Rough figures, taken from calculations and perturbed at random

approximate DFT-HSE06 predicts that an aluminum dopant on a silicon site paired with a boron dopant on a silicon site in beta-trisilicon tetranitride has a transition level above valence band (-1/-2) of 1.99 eV.